Estimates, from a fitted model

For each compound: ML-estimated E_g [electron volts]; ML-estimated static dielectric constant ε(0); ML-estimated enthalpy of formation [eV/atom]; ML-estimated volume per atom [Å³]; ML-estimated compression modulus [gigapascals]
NaIn3S4.2Se0.8 [Pbam] is 2.32 17 -0.89 22.1 52
NdTa6O12 is 0.36 24 -2.94 12.37 190
Ba6AgClO7 is 2.82 17 -2.51 21.0 65
Zr0.6Sn0.4O2 is 4.72 20 -3.07 11.85 190
SmAgTeS is 1.59 17 -1.31 25.8 54
BaPd3Se7 is 0.96 17 -0.63 23.9 39
ordered LiSe0.5S1.5 is 2.21 11 -0.76 19.19 29
Mn0.76Zn0.24CN2 is 3.68 9 -0.16 12.71 80
Sn0.92Ge0.08Se is 0.84 40 -0.43 26.7 34
Zn0.8Mg0.2Ga2O4 is 4.59 10 -2.25 10.49 190
K2In7Sb3S7 is 1.61 14 -0.68 28.9 27
CuInSe1.1S0.9 is 1.18 12 -0.56 22.8 61
Li2MgGe is 0.88 21 -0.42 16.82 43
NiCl0.8Br1.2 is 2.90 5.4 -0.85 22.8 21
K0.6Na0.4ScO2 is 5.67 14 -3.10 12.98 100
Na6YAl3O9 is 5.25 9 -2.77 13.18 75